Machine-learning estimates for known or invented materials (not simulated directly):

Fm-3m Ar(100) on Fm-3m Xe(110) by ML-r²SCAN+rVV10 with HSE06 band edges → valence offset (film less substrate) -3.07 eV
P-3m1 CaMg2Bi2(0001)/F-43m GaN(100) interface by ML-r²SCAN+rVV10 with HSE06 band edges → valence offset (film less substrate) 2.16 eV
I-42d SiO2(100) on R-3m CsICl2(12-32) by ML-r²SCAN+rVV10 with HSE06 band edges → valence offset (film less substrate) -2.93 eV
R-3 BaSnF6(01-12)/Fm-3m NaF(100) interface by ML-r²SCAN+rVV10 with HSE06 band edges → valence offset (film less substrate) -1.66 eV
Fm-3m BaTe(100)/Fd-3m Si(100) interface, fit 2 by ML-r²SCAN+rVV10 with HSE06 band edges → valence offset (film less substrate) -1.00 eV
P21/c SrBiO3(011)/P42/mnm SnO2(110) interface by ML-r²SCAN+rVV10 with HSE06 band edges → valence offset (film less substrate) 2.27 eV
P63mc AlN(11-20) on Immm Rb2PtS2(011) by ML-r²SCAN+rVV10 with HSE06 band edges → valence offset (film less substrate) -1.64 eV
F-43m BAs(110)/I-42m Cu2ZnGeSe4(001) interface by ML-r²SCAN+rVV10 with HSE06 band edges → valence offset (film less substrate) -0.34 eV
Pmn21 Ag3PS4(100)/P3121 BaZnO2(10-10) interface by ML-r²SCAN+rVV10 with HSE06 band edges → valence offset (film less substrate) 0.65 eV
F-43m GaP(110)/I-42d CuBSe2(110) interface by ML-r²SCAN+rVV10 with HSE06 band edges → valence offset (film less substrate) -0.23 eV
Pnma CaTiO3(010)/P21/c La2Si2O7(011) interface by ML-r²SCAN+rVV10 with HSE06 band edges → valence offset (film less substrate) 0.07 eV
R3m KNO3(11-20)/Pnma GeS(100) interface, fit 3 by ML-r²SCAN+rVV10 with HSE06 band edges → valence offset (film less substrate) -2.78 eV
Pnnm In4Te3(010)/Fd-3m C(100) interface by ML-r²SCAN+rVV10 with HSE06 band edges → valence offset (film less substrate) 1.11 eV
Fm-3m Mg2Ge(111)/P63mc CdS(10-10) interface by ML-r²SCAN+rVV10 with HSE06 band edges → valence offset (film less substrate) 1.89 eV
Fm-3m NaBr(110)/P4/nmm Bi2OS2(001) interface by ML-r²SCAN+rVV10 with HSE06 band edges → valence offset (film less substrate) -1.56 eV
Fm-3m MgO(100)/Fddd Sc2Se3(001) interface, fit 2 by ML-r²SCAN+rVV10 with HSE06 band edges → valence offset (film less substrate) -2.18 eV
Pm-3m BaSnO3(100)/Pnma CaSc2O4(100) interface by ML-r²SCAN+rVV10 with HSE06 band edges → valence offset (film less substrate) -0.52 eV
Fd-3m Si(110)/Pnma SrY2O4(001) interface by ML-r²SCAN+rVV10 with HSE06 band edges → valence offset (film less substrate) 3.33 eV
Cmcm AgCuS(110) on Cmcm La3TaO7(100), fit 3 by ML-r²SCAN+rVV10 with HSE06 band edges → valence offset (film less substrate) 1.86 eV
P2/c GdTaO4(010)/Fm-3m SrO(100) interface by ML-r²SCAN+rVV10 with HSE06 band edges (remark: 4f levels left out) → valence offset (film less substrate) -1.69 eV
Ia-3 Y2O3(110)/R-3m NaRhO2(0001) interface by ML-r²SCAN+rVV10 with HSE06 band edges → valence offset (film less substrate) -1.85 eV
P63mc GaN(10-10) on P21/m V2O5(001), fit 2 by ML-r²SCAN+rVV10 with HSE06 band edges → valence offset (film less substrate) 1.78 eV
Pnma NdBO3(011) on Cmc21 Rb2S3(110) by ML-r²SCAN+rVV10 with HSE06 band edges (remark: 4f levels left out) → valence offset (film less substrate) -2.12 eV
I-42m Cu2HgSiTe4(001)/R-3 Ba2BiSbO6(0001) interface by ML-r²SCAN+rVV10 with HSE06 band edges → valence offset (film less substrate) 0.66 eV
P42/mnm CoF2(100)/Fd-3m Ge(100) interface by ML-r²SCAN+rVV10 with HSE06 band edges → valence offset (film less substrate) -2.93 eV
Cmcm InBr(010)/I-42m Zr3GeO8(101) interface by ML-r²SCAN+rVV10 with HSE06 band edges → valence offset (film less substrate) 3.23 eV
Fm-3m BaS(100)/I222 Ag2BaSnSe4(001) interface by ML-r²SCAN+rVV10 with HSE06 band edges → valence offset (film less substrate) -1.25 eV
F-43m GaSb(110)/Pnma GeSe(100) interface by ML-r²SCAN+rVV10 with HSE06 band edges → valence offset (film less substrate) 0.37 eV
P-3m1 Mg3Sb2(0001)/Cmc21 Sr2Nb2O7(010) interface by ML-r²SCAN+rVV10 with HSE06 band edges → valence offset (film less substrate) 4.10 eV
Pca21 ZrO2(100)/P-4m2 AlInP2(100) [zincblende (110)] interface, fit 2 by ML-r²SCAN+rVV10 with HSE06 band edges → valence offset (film less substrate) -3.25 eV
Fm-3m RbF(100)/R-3m KBiS2(11-20) interface by ML-r²SCAN+rVV10 with HSE06 band edges → valence offset (film less substrate) -3.60 eV
Cmc21 Bi2SiO5(100)/F-43m BP(110) interface by ML-r²SCAN+rVV10 with HSE06 band edges → valence offset (film less substrate) -2.22 eV